Surrogate-model predictions

* wurtzite AlN, Mo-on-Al substitution paired with the O_N substitutional defect at nearest-neighbour distance: estimated HSE06 binding energy, neutral complex from neutral partners 2.02 eV
* low quartz (SiO2), single Zn atom replacing Si in the first coordination shell of the Na interstitial: estimated HSE06 (remark: shallow levels aren't counted) 0/-1 thermodynamic level below the CBM 6.04 eV
* monoclinic HfO2, complex of Te replacing an O atom and a Li atom at an interstitial site: estimated HSE06 (remark: shallow levels aren't counted) position of the +1/-1 level above the VBM 5.17 eV
* 4H-SiC, S in place of one Si atom beside Ga in place of one Si atom: ML-estimated HSE06 (remark: shallow levels aren't counted) energy of the +1/0 transition above the valence band top 2.37 eV